# Learned estimates of DFT results for known or invented materials (not simulated directly)

At the ML-r²SCAN+rVV10 level, Al13.8Si12.6Hf10.8O53.4N9.4 glass (remark: a learned potential made the glass) shows an E-modulus of 132 GPa.
At the ML-r²SCAN+rVV10 level, B19.8Al11.8Ca10.5O57.9 glass (remark: a learned potential made the glass) shows an E-modulus of 68 GPa.
At the ML-r²SCAN+rVV10 level, Ba34.5Zr7.3La3.6O54.5 glass (remark: a learned potential made the glass) shows an E-modulus of 46 GPa.
At the ML-r²SCAN+rVV10 level, amorphous Ag79Se11Zn10 oxide (remark: a learned potential made the glass) shows an E-modulus of 54 GPa.
At the ML-r²SCAN+rVV10 level, amorphous La56Ta27Ti17 oxide (remark: a learned potential made the glass) shows an E-modulus of 88 GPa.
According to ML-r²SCAN+rVV10, amorphous In76Nb24 oxide (remark: a learned potential made the glass) has an E-modulus of 100 GPa.
According to ML-r²SCAN+rVV10, Nb20.9Bi6.9Mg4.9O67.4 glass (remark: a learned potential made the glass) has an E-modulus of 71 GPa.
At the ML-r²SCAN level, tungsten-molybdenum-silicon-boron glass (31 at.% W, 5 at.% Mo, 5 at.% Si and 59 at.% B) (remark: a learned potential made the glass; the modulus is about 15% above a fully relaxed glass's) shows an E-modulus of 274 GPa.
At the ML-r²SCAN+rVV10 level, In18.5Sn16.7Ba1.9O63 glass (remark: a learned potential made the glass) shows an E-modulus of 111 GPa.
At the ML-r²SCAN+rVV10 level, amorphous Ge38Sn14Al37Se11 (remark: a learned potential made the glass) shows an E-modulus of 76 GPa.
At the ML-r²SCAN+rVV10 level, antimony-phosphorus-tellurium-selenium glass (33 at.% Sb, 29 at.% P, 14 at.% Te and 24 at.% Se) (remark: a learned potential made the glass) shows an E-modulus of 24 GPa.
At the ML-r²SCAN+rVV10 level, amorphous Zr66Si27B7 oxide (remark: a learned potential made the glass) shows an E-modulus of 108 GPa.
At the ML-r²SCAN+rVV10 level, Zn29.7W7.8In3.7O58.8 glass (remark: a learned potential made the glass) shows an E-modulus of 76 GPa.
According to ML-r²SCAN+rVV10, La14.7Ti14Si7.2O64.2 glass (remark: a learned potential made the glass) has an E-modulus of 89 GPa.
According to ML-r²SCAN, glassy cobalt-nickel-boron (90 at.% Co, 2 at.% Ni and 8 at.% B) (remark: a learned potential made the glass; the modulus is about 15% above a fully relaxed glass's) has an E-modulus of 158 GPa.
At the ML-r²SCAN+rVV10 level, Al15.1Hf14.4Zr10.4O36.1N24.1 glass (remark: a learned potential made the glass) shows an E-modulus of 159 GPa.
At the ML-r²SCAN+rVV10 level, B27.7Hf6.5Ti3.8O62 glass (remark: a learned potential made the glass) shows an E-modulus of 57 GPa.
At the ML-r²SCAN+rVV10 level, amorphous Ti40Si36Hf19Zr5 oxide (remark: a learned potential made the glass) shows an E-modulus of 95 GPa.
According to ML-r²SCAN+rVV10, amorphous Ti47La30Al23 oxide (remark: a learned potential made the glass) has an E-modulus of 106 GPa.
At the ML-r²SCAN+rVV10 level, amorphous Hf79Zr14Sr7 oxide (remark: a learned potential made the glass) shows an E-modulus of 139 GPa.
At the ML-r²SCAN+rVV10 level, amorphous Hf50Sb27S23 (remark: a learned potential made the glass) shows an E-modulus of 82 GPa.
At the ML-r²SCAN+rVV10 level, amorphous Si41B33Mg20Zr6 oxynitride with 20% N (remark: a learned potential made the glass) shows an E-modulus of 87 GPa.
According to ML-r²SCAN+rVV10, Hf15.9Y12Zr7.4O64.7 glass (remark: a learned potential made the glass) has an E-modulus of 135 GPa.
At the ML-r²SCAN+rVV10 level, germanium-tellurium-selenium-sulfur glass (25 at.% Ge, 26 at.% Te, 25 at.% Se and 24 at.% S) (remark: a learned potential made the glass) shows an E-modulus of 16 GPa.